| crystal | symmetry | system | method | adsorption energy of OH by RPBE [eV] |
|---|---|---|---|---|
| Pd15Rh4 | I-43d | (111) facet | ML-RPBE | 0.46 |